Estimated by a model fitted to DFT

## α-Al2O3 in R-3c, C_O-Li_Al complex
ML-estimated HSE06 results
binding energy (positive if they attract) (between neutral defects): 5.65 eV

## α-quartz SiO2, Se occupying one O site directly beside a single F interstitial
estimated HSE06 results
remark: shallow levels aren't counted
thermodynamic +3/+2 level above the valence band: 0.01 eV

## Ru in P63/mmc, N_Ru-V_Ru pair, hcp
ML-estimated r2SCAN results
migration energy: 1.47 eV

## 4H-SiC, Ga in place of one Si atom next to a N interstitial
ML-predicted HSE06 results
remark: shallow levels aren't counted
energy of the -1/-2 transition above the valence band top: 2.67 eV

## Hf0.5Zr0.5O2 in hafnia's polar orthorhombic form, with Hf and Zr in alternate (001) planes, La on Zr's site next to a vacancy of Hf
ML-estimated HSE06 results
complex binding energy, La_Zr(+1) + v_Hf(0) → La_Zr–v_Hf(+1): 1.62 eV

## rutile TiO2 in P42/mnm, F substituting for O next to the W-on-Ti substitution
ML-HSE06 results
defect-pair binding energy for F_O(+1) + W_Ti(0) → F_O–W_Ti(+1): 0.03 eV

## zinc-blende GaAs, first-neighbour pair formed by an interstitial Cu atom and one Si atom in place of a host As atom
ML-predicted HSE06 results
pair binding energy (Si_As(-1) + Cu_i(+1) → Si_As–Cu_i(0)): 0.55 eV

## polar orthorhombic HfO2, complex of a N_O substitution and a Li_i interstitial
ML-estimated HSE06 results
remark: shallow levels aren't counted
charge transition level (+6/+4) below the conduction band minimum: 5.05 eV